Estimated by a model fitted to DFT

According to ML-estimated HSE06, the Ta-Cr pair (Ta_Hf–Cr_i) in monoclinic hafnia (remark: shallow levels aren't counted) has a transition level above valence band (0/-1) of 4.82 eV.